Estimates for ideal, clean interfaces

hexagonal ZnS(101̄0) [4H polytype]/cubic KMgF₃(100) interface by surrogate r²SCAN+rVV10 -> work of separation (WoS) 0.44 J/m^2
fcc Au(111)/trigonal Mg₄Ta₂O₉(0001) interface by surrogate r²SCAN+rVV10 (remark: this method failed a lab check: work of separation) -> work of separation (WoS) 0.89 J/m^2
orthorhombic BaPdS₂(110)/rhombohedral YOF(0001) interface by surrogate r²SCAN+rVV10 -> work of separation (WoS) 0.31 J/m^2
fcc Th(100)/trigonal SrMg₂Bi₂(0001) interface by surrogate r²SCAN+rVV10 (remark: this method failed a lab check: work of separation) -> work of separation (WoS) 1.35 J/m^2
Mg(0001) in contact with Sr₂TiO₄(001) (K2NiF4 structure) by surrogate r²SCAN+rVV10 (remark: this method failed a lab check: a work of adhesion's change between two substrates) -> interfacial cleavage energy 0.78 J/m^2
hexagonal Zr(101̄1)/tetragonal NbAs(103) interface by surrogate r²SCAN+rVV10 -> work of separation (WoS) 4.08 J/m^2
tetragonal MoO₂(001)/cubic LaPb₃(111) interface by surrogate r²SCAN+rVV10 -> work of separation (WoS) 1.4 J/m^2
pyrochlore Bi₂Ir₂O₇(100)/tetragonal XeIF₇(001) interface by surrogate r²SCAN+rVV10 (remark: this method failed a lab check: work of separation) -> work of separation (WoS) 0.55 J/m^2
Fd-3m LaRu2(111) on Pnma Cr3C2(001) by surrogate r²SCAN+rVV10 -> work of separation (WoS) 3.04 J/m^2
K(110) on O-ended PdCoO2(0001) (delafossite structure) by surrogate r²SCAN+rVV10 (remark: this method has passed no lab check, and failed one on pairs that react) -> interfacial cleavage energy 2.74 J/m^2
TiSi2-type RuAl₂(001)/fluorite ThO₂(111) interface by surrogate r²SCAN+rVV10 -> work of separation (WoS) 1.03 J/m^2
hexagonal Co(0001)/orthorhombic PtGe(101) interface by surrogate r²SCAN+rVV10 -> work of separation (WoS) 3.29 J/m^2
Pm-3m PdCu3(110) on P4/mmm MnPd(001) by surrogate r²SCAN+rVV10 -> work of separation (WoS) 3.29 J/m^2
orthorhombic Cr₃C₂(001)/orthorhombic InS(100) interface by surrogate r²SCAN+rVV10 (remark: this method failed a lab check: work of separation) -> work of separation (WoS) 2.24 J/m^2
hexagonal Hf₅Al₃N(101̄0)/cubic LaPt₂(110) interface by surrogate r²SCAN+rVV10 -> work of separation (WoS) 3.43 J/m^2
tetragonal TiGa₃(001)/hexagonal ZrNi₃(101̄1) interface by surrogate r²SCAN+rVV10 -> work of separation (WoS) 4.35 J/m^2